{"formula": "Ca2Co3P", "sg": "R-3m", "xc": "ML-DFT (r2SCAN)", "vibrational free energy (200 K) [meV/atom]": 16.8}